These calculated values have been blurred a little, so none is exact.

In the case of diffusion of interstitial F in ZrN (Fm-3m, No. 225, rock-salt), the migration barrier (in all three dimensions) from approximate r2SCAN is 1.9 eV.
With the approximate HSE06 functional, the migration barrier (in all three dimensions) for Va<sub>Zn</sub>-mediated Cd<sub>Zn</sub> diffusion in ZnO (P6<sub>3</sub>mc, No. 186, wurtzite, charge state -2) works out to about 1.93 eV.
The table lists the approximate HSE06 migration barrier (within the (0 0 1) plane) for Va<sub>C</sub>-mediated B<sub>C</sub> diffusion in SiC (P6<sub>3</sub>mc, No. 186, 4H, charge state -1) as about 4.25 eV.
Using approximate r2SCAN, we find that the migration barrier (along [1 0 0]) for diffusion of interstitial Sb in ordered In<sub>0.5</sub>Ga<sub>0.5</sub>As (P-4m2, No. 115, ordered zinc-blende, charge state +1) (remark: The search reached its limit of time before it had tried every likely hop, so a lower path is likelier than usual) is about 1.23 eV.
Approximate HSE06 | Ta migration by the interstitial mechanism in SiGe (F-43m, ordered zinc-blende, charge 0, unpaired electrons: 1) (remark: If the spin changes on the way, to 3 unpaired electrons, the barrier in r2SCAN could be as low as 2.05 eV; If the spin changes on the way, to 3 unpaired electrons, the barrier in HSE06 could be as low as 2.01 eV) | migration barrier (in all three dimensions) | 2.21 eV
For Au migration by the interstitial mechanism in BN (P63/mmc, hexagonal, charge -1), the approximate HSE06 migration barrier (within the (0 0 1) plane) is 0.61 eV.
Method: approximate HSE06; property: migration barrier (in all three dimensions); structure: diffusion of interstitial P in Cu<sub>2</sub>O (Pn-3m, No. 224, cuprite, charge state +1) (remark: At the highest saddle the closed shell isn't the lowest electronic state); value: 1.13 eV.
Here the migration barrier (along [0 0 1]) for Ti migration by the interstitial mechanism in Si2N2O (Cmc21, orthorhombic, charge +2, unpaired electrons: 2) is given by approximate HSE06 as 1.24 eV.
The approximate r2SCAN data give the migration barrier (in all three dimensions) for Va<sub>Ca</sub>-mediated Be<sub>Ca</sub> diffusion in CaF<sub>2</sub> (Fm-3m, No. 225, fluorite-type, charge state -2) as about 1.46 eV.
[approximate HSE06] The migration barrier (within the (1 0 0) plane) for diffusion of interstitial Cu in ZrO<sub>2</sub> (P2<sub>1</sub>/c, No. 14, monoclinic, charge state +1) is about 1.80 eV.
Checked the approximate r2SCAN migration barrier (along [0 1 0]) for Va<sub>Ni</sub>-mediated Pt<sub>Ni</sub> diffusion in NiSi (Pnma, No. 62, orthorhombic) and got 2.82 eV.
This section concerns Va<sub>Ga</sub>-mediated In<sub>Ga</sub> diffusion in GaP (F-43m, No. 216, zinc-blende, charge state -3) (remark: The r2SCAN search in 216 sites also met a path whose top is at only about 2.1 eV), whose migration barrier (in all three dimensions) in approximate HSE06 is 2.3 eV.
